Surrogate-model predictions

Task: estimate the estimated DFT-HSE06 result for the W_{Hf}–Ta_{Hf} center in ferroelectric orthorhombic HfO₂.
Answer: binding energy (positive if they attract) (Ta_Hf(-3) + W_Hf(-4) → Ta_Hf–W_Hf(-7)) -0.73 eV